Machine-learning estimates, not calculations

{"compound": "bulk 2H-MoS2", "system": "Li_Mo-O_S complex", "method": "estimated HSE06", "binding energy of the neutral pair [eV]": 0.76}
{"compound": "diamond cubic Si", "system": "extra, interstitial Li atom beside a Co interstitial", "method": "ML-predicted HSE06", "binding energy of the +1 complex [eV]": 0.13}
{"compound": "zinc-blende InP", "space_group": "F-43m", "system": "single N atom replacing P immediately neighbouring the Na-on-In substitution", "method": "ML-HSE06", "neutral binding energy [eV]": 0.71}
{"compound": "fluorite CaF2", "system": "Te on the F sublattice next to a vacant Ca site", "method": "surrogate HSE06", "association energy for Te_F(+3) + v_Ca(+1) → Te_F–v_Ca(+4) [eV]": 5.61}
{"compound": "anatase TiO2", "system": "Sc_Ti-Si_Ti pair", "method": "surrogate HSE06", "stabilization energy of the pair in Sc_Ti(+1) + Si_Ti(0) → Sc_Ti–Si_Ti(+1) [eV]": 0.42}
{"compound": "Hf0.5Zr0.5O2 in hafnia's polar orthorhombic form, with Hf and Zr in alternate (001) planes", "system": "Ga on Hf's site next to interstitial Cr", "method": "surrogate HSE06", "fixed-charge binding energy (q = +3) [eV]": 1.86}
{"compound": "α-quartz SiO2", "system": "P_O substitutional defect as a nearest neighbour of a single Be interstitial", "method": "ML-predicted HSE06", "fixed-charge binding energy for P_O(+1) + Be_i(+2) → P_O–Be_i(+3) [eV]": -1.22}
{"compound": "rutile SnO2", "system": "one Na atom in an interstitial position with an interstitial Be atom as its nearest neighbour", "method": "ML-predicted HSE06", "energy gain upon Be_i(+2) + Na_i(+1) + 2 e⁻ → Be_i–Na_i(+1) [eV]": -0.29}
{"compound": "3C-SiC", "space_group": "F-43m", "system": "Bi_Si-Cl_C pair", "method": "ML-predicted HSE06", "binding energy (positive if they attract) (Bi_Si(+1) + Cl_C(+2) → Bi_Si–Cl_C(+3)) [eV]": -0.84}
{"compound": "gallium arsenide", "system": "interstitial vanadium complexed with a substitutional tellurium impurity at the arsenic site", "method": "ML-predicted HSE06 hybrid DFT", "binding energy (positive if they attract) (between neutral defects) [eV]": 0.23}
{"compound": "θ-Al2O3", "space_group": "C2/m", "system": "Nb substituting for Al immediately neighbouring an interstitial H atom", "method": "ML-predicted HSE06", "binding energy of the pair in charge state +1 [eV]": 1.35}
{"compound": "polar orthorhombic HfO2", "system": "W_Hf-C_i complex", "method": "ML-HSE06", "energy released by the reaction W_Hf(-6) + C_i(-2) → W_Hf–C_i(-8) [eV]": -0.11}
{"compound": "aluminium nitride", "system": "complex of Ca replacing Al and a vanadium interstitial defect", "method": "ML-estimated DFT-HSE06", "binding energy for neutral pair from neutral constituents (positive = bound) [eV]": 4.19}
{"compound": "hafnon (HfSiO4)", "system": "nearest-neighbour configuration of Sn substituting for Si and Mg at a site normally held by Si", "method": "ML-HSE06", "reaction energy gain for Mg_Si(-2) + Sn_Si(-2) → Mg_Si–Sn_Si(-4) [eV]": -1.08}
{"compound": "rutile GeO2", "system": "K on Ge's site next to N on O's site", "method": "ML-estimated HSE06", "stabilization energy of the pair in K_Ge(0) + N_O(0) → K_Ge–N_O(0) [eV]": 1.97}
{"compound": "wurtzite ZnO", "space_group": "P63mc", "system": "Ag on Zn's site next to Ti on Zn's site", "method": "surrogate HSE06", "binding energy of the +1 complex [eV]": 1.11}